## triclinic Sc9Te8 [P1, triclinic]
ML-DFT (r2SCAN) results
unscreened plasma frequency: 1.38 eV

## tetragonal Sr5In2Ge [I4/mcm, tetragonal]
ML-DFT (r2SCAN) results
unscreened plasma frequency: 1.81 eV